trigonal CaSb2O6 (P-31m)
functional: ML-HSE06
ion-clamped dielectric constant: 3.24

monoclinic K5TlBr6 (C2/m)
functional: ML-HSE06
ion-clamped dielectric constant: 2.74